# Output of a DFT surrogate (not simulated directly)

tetragonal MoHf₃Fe₂N₃ (P4/nmm) was studied in ML-r2SCAN meta-GGA, where its bulk modulus B equals 244 GPa. triclinic W₃TaLiSi₈N₁₆ (P-1) was studied in ML-r2SCAN meta-GGA, where its bulk modulus B equals 108 GPa.